Surrogate-model predictions

compound  system  functional  remark  result
α-quartz SiO2  nearest-neighbor pair of B on the Si site and As at a Si site  ML-estimated HSE06  shallow levels aren't counted  distance of the 0/-2 level below the conduction band 2.38 eV
4H-SiC  interstitial vanadium paired with Be on the Si site  ML-HSE  shallow levels aren't counted  charge-state transition level (0/-1) under the CBM 0.65 eV
sinoite (Si2N2O)  substitutional Cl on the O sublattice next to Li on the Si site  surrogate HSE06  shallow levels aren't counted  transition level below conduction band (+2/+1) 6.6 eV
m-HfO2  nearest-neighbor pair of substitutional Ta on the Hf sublattice and Ag in place of one Hf atom  ML-HSE06  shallow levels aren't counted  -2/-3 thermodynamic level below the CBM 0.46 eV